Rough figures, taken from calculations and perturbed at random

| Formula | Space group | System | Method | Remark | Result |
|---|---|---|---|---|---|
| 3C-SiC | - | V_{Si}-mediated Se_{Si} diffusion, q=+1, unpaired electrons: 1 | approximate r²SCAN | - | migration barrier (in all three dimensions) 6.3 eV |
| YF3 | Pnma | Ti migration by the interstitial mechanism, orthorhombic, charge +2, unpaired electrons: 2 | approximate r²SCAN | - | migration barrier (along [0 1 0]) 0.84 eV |
| SnO2 | P42/mnm | Hf migration by the interstitial mechanism, rutile, charge +4 | approximate HSE06 | - | migration barrier (along [0 0 1]) 1.36 eV |
| bixbyite Y2O3 | - | V_{Y}-mediated Ge_{Y} diffusion, q=-2 | approximate r²SCAN | - | migration barrier (in all three dimensions) 2.29 eV |
| bixbyite Sc2O3 | - | La diffusing interstitially, q=+3 | approximate r²SCAN | - | migration barrier (in all three dimensions) 3.06 eV |
| Si2N2O | Cmc21 | Fe migration by the interstitial mechanism, orthorhombic, charge +2, unpaired electrons: 4 | approximate HSE06 | - | migration barrier (along [0 0 1]) 0.79 eV |
| monoclinic HfO2 | - | Ca diffusing interstitially, q=+2 | approximate r²SCAN | - | migration barrier (within the (-1 0 2) plane) 2.46 eV |
| diamond-cubic Si | - | Mn diffusing interstitially, q=+1, unpaired electrons: 4 | approximate r²SCAN | - | migration barrier (in all three dimensions) 0.41 eV |
| monoclinic ZrO2 | - | Zn diffusing interstitially, q=0 | approximate r²SCAN | - | migration barrier (at least along [0 1 0]) 2.75 eV |
| garnet Y3Al5O12 | - | In diffusing interstitially, q=+3 | approximate r²SCAN | - | migration barrier (in all three dimensions) 1.62 eV |
| ordered crystalline InGaZnO4 | - | Ag diffusing interstitially, q=+1 | approximate HSE06 | - | migration barrier (along [0 1 0]) 0.53 eV |
| cuprite Cu2O | - | Hf diffusing interstitially, q=+2 | approximate r²SCAN | At the lowest form or the saddle a carrier is only weakly bound, and spreads over much of the supercell; The lowest form's or the saddle's largest moves, in the smaller cell and then in HSE06, add up to over 0.8 Å, so HSE06's value is less sure; At the highest saddle the closed shell isn't the lowest electronic state | migration barrier (in all three dimensions) 0.32 eV |
| La2O3 | P-3m1 | Pt migration by the interstitial mechanism, hexagonal, charge +2 | approximate r²SCAN | - | migration barrier (within the (0 0 1) plane) 2.01 eV |
| diamond-cubic Ge | - | Cu diffusing interstitially, q=+1 | approximate r²SCAN | The lowest form's or the saddle's largest moves, in the smaller cell and then in HSE06, add up to over 0.8 Å, so HSE06's value is less sure | migration barrier (in all three dimensions) 0.12 eV |
| HfSiO4 | I41/amd | Pd migration by the interstitial mechanism, zircon-type, charge +2 | approximate r²SCAN | - | migration barrier (along [0 0 1]) 1.5 eV |
| diamond-cubic C | - | Br diffusing interstitially, q=-1 | approximate r²SCAN | r2SCAN's barrier changed by +0.36 eV from the smaller supercell to the larger, so it may not be converged in the cell's size | migration barrier (in all three dimensions) 6.07 eV |
| zinc blende InP | - | Sn diffusing interstitially, q=+2 | approximate HSE06 | - | migration barrier (in all three dimensions) 0.81 eV |
| α-quartz SiO2 | - | Al diffusing interstitially, q=+1 | approximate r²SCAN | - | migration barrier (along [0 0 1]) 0.97 eV |
| zinc blende GaP | - | V_{Ga}-mediated La_{Ga} diffusion, q=-3 | approximate r²SCAN | The r2SCAN search in 216 sites also met a path whose top is at only about 2.2 eV | migration barrier (in all three dimensions) 2.27 eV |
| bcc W | - | V_{W}-mediated Mo_{W} diffusion | approximate r²SCAN | - | migration barrier (in all three dimensions) 1.9 eV |
| CaF2 | Fm-3m | Au migration by the interstitial mechanism, fluorite-type, charge +1 | approximate HSE06 | - | migration barrier (in all three dimensions) 0.84 eV |
| bulk 2H-WSe2 | - | Sb diffusing interstitially, q=0, unpaired electrons: 1 | approximate r²SCAN | r2SCAN's barrier changed by -0.13 eV from the smaller supercell to the larger, so it may not be converged in the cell's size | migration barrier (within the (0 0 1) plane) 0.35 eV |
| rock salt TiC | - | V_{C}-mediated B_{C} diffusion | approximate r²SCAN | - | migration barrier (in all three dimensions) 2.1 eV |
| rhombohedral LiTaO3 | - | Au diffusing interstitially, q=+1 | approximate r²SCAN | The r2SCAN search in 80 sites also met a path whose top is at only about 1.3 eV | migration barrier (within the (0 0 1) plane) 1.8 eV |